KTaO3/AgTa0.5Nb0.5O3 interface, strained to CaTiO3 (001) by an ML model of a dielectric-dependent hybrid+SOC (remark: this method failed a lab check) => conduction band lineup (AgTa0.5Nb0.5O3 measured from KTaO3) -0.27 eV
LaAl0.25In0.75O3/BaZr0.5Ti0.5O3 interface, strained to Ba0.5Pb0.5SnO3 (001) by an ML model of a dielectric-dependent hybrid+SOC (remark: this method failed a lab check) => conduction band lineup (BaZr0.5Ti0.5O3 measured from LaAl0.25In0.75O3) -1.31 eV
BaHf0.25Ti0.75O3/K0.5Na0.5TaO3 interface, strained to SrTiO3 (001) by an ML model of a dielectric-dependent hybrid+SOC (remark: this method failed a lab check) => conduction band lineup (K0.5Na0.5TaO3 measured from BaHf0.25Ti0.75O3) 0.27 eV
BaHf0.5Ge0.5O3/LaSc0.5Lu0.5O3 interface, strained to Ba0.5Pb0.5Sn0.5Ti0.5O3 (001) by an ML model of a dielectric-dependent hybrid+SOC (remark: this method failed a lab check) => conduction band lineup (LaSc0.5Lu0.5O3 measured from BaHf0.5Ge0.5O3) 0.58 eV
β-Al1.25In0.25Ga0.5O3/β-AlIn0.5Ga0.5O3 on β-Al1.5Ga0.5O3(−201) by an ML model of a dielectric-dependent hybrid+SOC (remark: this method failed a lab check) => conduction band lineup (β-AlIn0.5Ga0.5O3 measured from β-Al1.25In0.25Ga0.5O3) -0.58 eV
β-Al1.25In0.25Ga0.5O3/β-Al1.5Ga0.5O3 interface, strained to β-Ga2O3 (010) by an ML model of a dielectric-dependent hybrid+SOC (remark: this method failed a lab check) => conduction band lineup (β-Al1.5Ga0.5O3 measured from β-Al1.25In0.25Ga0.5O3) 0.72 eV
β-Al1.25Ga0.75O3/β-Al1.5In0.5O3 interface, strained to β-Ga2O3 (−201) by an ML model of a dielectric-dependent hybrid+SOC (remark: this method failed a lab check) => conduction band lineup (β-Al1.5In0.5O3 measured from β-Al1.25Ga0.75O3) -0.03 eV
PbZr0.5Sn0.5O3/NaSbO3 interface, strained to PbSnO3 (001) by an ML model of a dielectric-dependent hybrid+SOC (remark: this method failed a lab check) => conduction band lineup (NaSbO3 measured from PbZr0.5Sn0.5O3) -2.08 eV
SrTiO3/PbSn0.5Ti0.5O3 interface, strained to K0.5Na0.5Ta0.5Nb0.5O3 (001) by an ML model of a dielectric-dependent hybrid+SOC (remark: this method failed a lab check) => conduction band lineup (PbSn0.5Ti0.5O3 measured from SrTiO3) 0.37 eV
KNbO3/PbZrO3 interface, strained to PbZr0.5Sn0.5O3 (001) by an ML model of a dielectric-dependent hybrid+SOC (remark: this method failed a lab check) => conduction band lineup (PbZrO3 measured from KNbO3) 1.31 eV
Ba0.5Sr0.5ZrO3/La0.5Y0.5LuO3 interface, strained to KTaO3 (001) by an ML model of a dielectric-dependent hybrid+SOC (remark: this method failed a lab check) => conduction band lineup (La0.5Y0.5LuO3 measured from Ba0.5Sr0.5ZrO3) 1.95 eV
PbTiO3/CaZrO3 on K0.5Ag0.5Ta0.25Nb0.75O3(001) by an ML model of a dielectric-dependent hybrid+SOC (remark: this method failed a lab check) => conduction band lineup (CaZrO3 measured from PbTiO3) 2.31 eV
β-Al1.25In0.25Ga0.5O3/β-Al1.5In0.25Ga0.25O3 interface, strained to β-In0.25Ga1.75O3 (010) by an ML model of a dielectric-dependent hybrid+SOC (remark: this method failed a lab check) => conduction band lineup (β-Al1.5In0.25Ga0.25O3 measured from β-Al1.25In0.25Ga0.5O3) 0.22 eV
PbHf0.5Ti0.5O3/YLuO3 interface, strained to KTaO3 (001) by an ML model of a dielectric-dependent hybrid+SOC (remark: this method failed a lab check) => conduction band lineup (YLuO3 measured from PbHf0.5Ti0.5O3) 2.87 eV
LaSc0.75Y0.25O3/SrSnO3 interface, strained to BaSnO3 (001) by an ML model of a dielectric-dependent hybrid+SOC (remark: this method failed a lab check) => conduction band lineup (SrSnO3 measured from LaSc0.75Y0.25O3) -2.83 eV
β-Al0.25In0.25Ga1.5O3/β-Al1.25In0.5Ga0.25O3 interface, strained to β-Al0.5In0.25Ga1.25O3 (001) by an ML model of a dielectric-dependent hybrid+SOC (remark: this method failed a lab check) => conduction band lineup (β-Al1.25In0.5Ga0.25O3 measured from β-Al0.25In0.25Ga1.5O3) 0.43 eV
β-AlIn0.25Ga0.75O3/β-Al0.5In0.25Ga1.25O3 interface, strained to β-In0.25Ga1.75O3 (010) by an ML model of a dielectric-dependent hybrid+SOC (remark: this method failed a lab check) => conduction band lineup (β-Al0.5In0.25Ga1.25O3 measured from β-AlIn0.25Ga0.75O3) -0.37 eV
β-Al1.5Ga0.5O3/β-Al1.5In0.5O3 interface, strained to β-Ga2O3 (−201) by an ML model of a dielectric-dependent hybrid+SOC (remark: this method failed a lab check) => conduction band lineup (β-Al1.5In0.5O3 measured from β-Al1.5Ga0.5O3) -0.21 eV
AgTa0.25Sb0.75O3/LaGa0.25Sc0.75O3 interface, strained to SrTiO3 (001) by an ML model of a dielectric-dependent hybrid+SOC (remark: this method failed a lab check) => conduction band lineup (LaGa0.25Sc0.75O3 measured from AgTa0.25Sb0.75O3) 3.74 eV
β-Al0.75In0.25GaO3/β-AlGaO3 on β-Al0.25Ga1.75O3(001) by an ML model of a dielectric-dependent hybrid+SOC (remark: this method failed a lab check) => conduction band lineup (β-AlGaO3 measured from β-Al0.75In0.25GaO3) 0.49 eV
β-AlGaO3/β-Al0.75Ga1.25O3 interface, strained to β-Al1.5In0.25Ga0.25O3 (010) by an ML model of a dielectric-dependent hybrid+SOC (remark: this method failed a lab check) => conduction band lineup (β-Al0.75Ga1.25O3 measured from β-AlGaO3) -0.33 eV
PbSn0.5Ti0.5O3/YAl0.5Lu0.5O3 interface, strained to SrTiO3 (001) by an ML model of a dielectric-dependent hybrid+SOC (remark: this method failed a lab check) => conduction band lineup (YAl0.5Lu0.5O3 measured from PbSn0.5Ti0.5O3) 3.16 eV
CaHfO3/Y0.5Bi0.5ScO3 on LaScO3(001) by an ML model of a dielectric-dependent hybrid+SOC (remark: this method failed a lab check) => conduction band lineup (Y0.5Bi0.5ScO3 measured from CaHfO3) -1.19 eV
BiAl0.25Sc0.75O3/PbZr0.25Ti0.75O3 interface, strained to Ba0.5Pb0.5TiO3 (001) by an ML model of a dielectric-dependent hybrid+SOC (remark: this method failed a lab check) => conduction band lineup (PbZr0.25Ti0.75O3 measured from BiAl0.25Sc0.75O3) -0.79 eV